Machine-learning estimates for materials that may not exist (not first-principles results):

Task: estimate the ML-r²SCAN result for Cu–Ni–Ta–Zr metallic glass (72 at.% Cu, 17 at.% Ni, 8 at.% Ta and 3 at.% Zr) (remark: a learned potential made the glass).
Answer: density (d) 9.85 g/cm³